{"compound": "amorphous Sb23In18Te43S16", "method": "ML-r²SCAN", "remark": "a learned potential made the glass", "low-frequency dielectric constant": 32.0}
{"compound": "amorphous 47.1Nb2O5-52.9BaO (mol%)", "method": "ML-r²SCAN", "remark": "a learned potential made the glass", "low-frequency dielectric constant": 16.6}
{"compound": "amorphous In0.58Si0.42O1.041N0.446", "method": "ML-r²SCAN", "remark": "a learned potential made the glass", "low-frequency dielectric constant": 13.2}
{"compound": "amorphous Si0.92B0.05Ti0.03O0.375N1.067", "method": "ML-r²SCAN", "remark": "a learned potential made the glass", "low-frequency dielectric constant": 7.7}
{"compound": "amorphous In64Nb19Si10Ga7 oxide", "method": "ML-r²SCAN", "remark": "a learned potential made the glass", "low-frequency dielectric constant": 16.1}
{"compound": "amorphous 72.7SiO2-20.3HfO2-7Al2O3 (mol%)", "method": "ML-r²SCAN", "remark": "a learned potential made the glass", "low-frequency dielectric constant": 5.78}
{"compound": "amorphous Zn67In18W15 oxide", "method": "ML-r²SCAN", "remark": "a learned potential made the glass", "low-frequency dielectric constant": 15.2}
{"compound": "amorphous 85.1WO3-14.9Ta2O5 (mol%)", "method": "ML-r²SCAN", "remark": "a learned potential made the glass", "low-frequency dielectric constant": 13.4}
{"compound": "amorphous Y61Ti22C17 oxide", "method": "ML-r²SCAN", "remark": "a learned potential made the glass", "low-frequency dielectric constant": 18.5}
{"compound": "amorphous Hf51N49 oxide", "method": "ML-r²SCAN", "remark": "a learned potential made the glass", "low-frequency dielectric constant": 12.8}
{"compound": "amorphous 42.9P2O5-34.3HfO2-22.9TiO2 (mol%)", "method": "ML-r²SCAN", "remark": "a learned potential made the glass", "low-frequency dielectric constant": 8.7}
{"compound": "amorphous Ta5S90Te5", "method": "ML-r²SCAN", "remark": "a learned potential made the glass", "low-frequency dielectric constant": 6.32}
{"compound": "amorphous 83.7GeO2-16.3Na2O (mol%)", "method": "ML-r²SCAN", "remark": "a learned potential made the glass", "low-frequency dielectric constant": 7.45}
{"compound": "amorphous 54.3SiO2-23.5Y2O3-22.2ZrO2 (mol%)", "method": "ML-r²SCAN", "remark": "a learned potential made the glass", "low-frequency dielectric constant": 12.1}
{"compound": "amorphous Ti0.81Sc0.19O0.52N0.924", "method": "ML-r²SCAN", "remark": "a learned potential made the glass", "low-frequency dielectric constant": 34.1}
{"compound": "amorphous As26Se74", "method": "ML-r²SCAN", "remark": "a learned potential made the glass", "low-frequency dielectric constant": 10.0}
{"compound": "amorphous 66.7SiO2-20.7P2O5-12.7B2O3 (mol%)", "method": "ML-r²SCAN", "remark": "a learned potential made the glass", "low-frequency dielectric constant": 4.10}
{"compound": "amorphous 35.1Ta2O5-32.4HfO2-32.4SiO2 (mol%)", "method": "ML-r²SCAN", "remark": "a learned potential made the glass", "low-frequency dielectric constant": 12.9}
{"compound": "amorphous As52Se48", "method": "ML-r²SCAN", "remark": "a learned potential made the glass", "low-frequency dielectric constant": 11.7}
{"compound": "amorphous 39.9Ga2O3-60.1CaO (mol%)", "method": "ML-r²SCAN", "remark": "a learned potential made the glass", "low-frequency dielectric constant": 11.9}
{"compound": "amorphous Ge28Te37Se35", "method": "ML-r²SCAN", "remark": "a learned potential made the glass", "low-frequency dielectric constant": 15.5}
{"compound": "amorphous 58.5TeO2-22In2O3-19.5SnO2 (mol%)", "method": "ML-r²SCAN", "remark": "a learned potential made the glass", "low-frequency dielectric constant": 16.5}
{"compound": "amorphous 52B2O3-44Al2O3-4Ta2O5 (mol%)", "method": "ML-r²SCAN", "remark": "a learned potential made the glass", "low-frequency dielectric constant": 5.87}
{"compound": "amorphous 70.1GeO2-29.9Ta2O5 (mol%)", "method": "ML-r²SCAN", "remark": "a learned potential made the glass", "low-frequency dielectric constant": 10.9}
{"compound": "amorphous 52.9SiO2-24.3B2O3-22.8P2O5 (mol%)", "method": "ML-r²SCAN", "remark": "a learned potential made the glass", "low-frequency dielectric constant": 4.09}
{"compound": "amorphous 88BaO·12MgO", "method": "ML-r²SCAN", "remark": "a learned potential made the glass", "low-frequency dielectric constant": 18.0}
{"compound": "amorphous 83.7ZrO2-16.3La2O3 (mol%)", "method": "ML-r²SCAN", "remark": "a learned potential made the glass", "low-frequency dielectric constant": 24.4}
{"compound": "amorphous Sb27As22Ge15Se36", "method": "ML-r²SCAN", "remark": "a learned potential made the glass", "low-frequency dielectric constant": 20.7}
{"compound": "amorphous Ca51Si49 oxynitride with 25% N", "method": "ML-r²SCAN", "remark": "a learned potential made the glass", "low-frequency dielectric constant": 10.6}
{"compound": "amorphous Hf0.68Al0.2Zr0.12O1.552N0.232", "method": "ML-r²SCAN", "remark": "a learned potential made the glass", "low-frequency dielectric constant": 19.3}
{"compound": "amorphous Ca0.58Si0.42O1.104N0.21", "method": "ML-r²SCAN", "remark": "a learned potential made the glass", "low-frequency dielectric constant": 10.9}
{"compound": "amorphous 48.1In2O3·51.9ZnO", "method": "ML-r²SCAN", "remark": "a learned potential made the glass", "low-frequency dielectric constant": 15.1}